Surrogate-model predictions

{"compound": "PdGe(011) [Pnma] deposited on SrGeO3(11-1) [C2/c]", "method": "estimated r2SCAN+rVV10", "remark": "this method failed a lab check: work of separation", "work of separation [J/m²]": 0.63}
{"compound": "LaCuO3(11-20) [R-3c] deposited on TaB2(10-11) [P6/mmm]", "method": "estimated r2SCAN+rVV10", "work of separation [J/m²]": 3.14}
{"compound": "LaPd3(110) [Pm-3m] deposited on SrTl(110) [Pm-3m]", "method": "estimated r2SCAN+rVV10", "work of separation [J/m²]": 2.74}
{"compound": "ScPO4(100) [I4_1/amd] deposited on Ca3GeO(110) [Imma]", "method": "estimated r2SCAN+rVV10", "work of separation [J/m²]": 1.47}
{"compound": "Im-3m Fe(100) on Cmc21 Ag5SbS4(110)", "method": "estimated r2SCAN+rVV10", "remark": "this method failed a lab check: work of separation", "work of separation [J/m²]": 2.38}
{"compound": "Cr(110) [Im-3m] deposited on Cu2O(110) [Pn-3m]", "method": "estimated r2SCAN+rVV10", "remark": "this method failed a lab check: work of separation", "work of separation [J/m²]": 3.21}
{"compound": "Mo(100) [Im-3m] deposited on SrZrN2(10-14) [R-3m]", "method": "estimated r2SCAN+rVV10", "remark": "this method failed a lab check: work of separation", "work of separation [J/m²]": 2.14}
{"compound": "Ti2N(111) [P4_2/mnm] deposited on Al2O3(100) [C2/m]", "method": "estimated r2SCAN+rVV10", "remark": "this method failed a lab check: work of separation", "work of separation [J/m²]": 1.55}
{"compound": "Os(0001)/B-type pentoxide-type Ta2O5(110) interface", "method": "estimated r2SCAN+rVV10", "remark": "this method failed a lab check: a work of adhesion's change between two substrates", "work of separation [J/m²]": 1.47}
{"compound": "LiPd(10-10) [P-6m2] deposited on LaLuO3(100) [Pnma]", "method": "estimated r2SCAN+rVV10", "remark": "this method failed a lab check: work of separation", "work of separation [J/m²]": 1.44}
{"compound": "Y2BiO2(001) [I4/mmm] deposited on Pt2B(10-10) [P6_3/mmc]", "method": "estimated r2SCAN+rVV10", "work of separation [J/m²]": 3.36}
{"compound": "CoB(210) [Pnma] deposited on Ir2Si(001) [Pnma]", "method": "estimated r2SCAN+rVV10", "work of separation [J/m²]": 3.78}
{"compound": "P4/nmm AcOCl(001) on I41/amd Mg2NF(101)", "method": "estimated r2SCAN+rVV10", "work of separation [J/m²]": 0.35}
{"compound": "CaI2(0001) [P-3m1] deposited on Mg4Nb2O9(0001) [P-3c1]", "method": "estimated r2SCAN+rVV10", "work of separation [J/m²]": 0.27}
{"compound": "P6/mmm TaB2(10-11) on Pnma FeB(110)", "method": "estimated r2SCAN+rVV10", "work of separation [J/m²]": 3.54}
{"compound": "WSi2(001) [I4/mmm] deposited on ZnO(0001)B [P6_3mc]", "method": "estimated r2SCAN+rVV10", "remark": "this method failed a lab check: work of separation", "work of separation [J/m²]": 2.51}
{"compound": "VH2(111) [Fm-3m] deposited on YH2(111) [Fm-3m]", "method": "estimated r2SCAN+rVV10", "work of separation [J/m²]": 1.79}
{"compound": "NiF2(100) [P4_2/mnm] deposited on SrMg2N2(0001) [P-3m1]", "method": "estimated r2SCAN+rVV10", "work of separation [J/m²]": 1.02}
{"compound": "TaN(10-10) [P-6m2] deposited on HgI2(001) [P4_2/nmc]", "method": "estimated r2SCAN+rVV10", "remark": "this method failed a lab check: work of separation", "work of separation [J/m²]": 0.26}
{"compound": "Pm-3m LaZn(111) on I4/mcm Hf2Ge(112)", "method": "estimated r2SCAN+rVV10", "work of separation [J/m²]": 2.93}
{"compound": "P4/nmm ZrSiSe(001) on P63/mmc Tl(10-10)", "method": "estimated r2SCAN+rVV10", "work of separation [J/m²]": 0.57}
{"compound": "HfH2(101) [I4/mmm] deposited on RhTe(10-11) [P6_3/mmc]", "method": "estimated r2SCAN+rVV10", "work of separation [J/m²]": 2.43}
{"compound": "NaCl(110) [Fm-3m] deposited on KTaO3(110) [Pm-3m]", "method": "estimated r2SCAN+rVV10", "work of separation [J/m²]": 0.88}
{"compound": "NbSe2(0001) [P6_3/mmc] deposited on InSb(111)B [F-43m]", "method": "estimated r2SCAN+rVV10", "remark": "this method failed a lab check: work of separation", "work of separation [J/m²]": 0.5}